Surrogate-model predictions

We ran surrogate HSE06 hybrid DFT on Au on Si's site next to Be on C's site in 4H-SiC [P63mc] (remark: shallow levels aren't counted) and found that its (+1/0) defect level above the top of the valence band is 0.38 eV.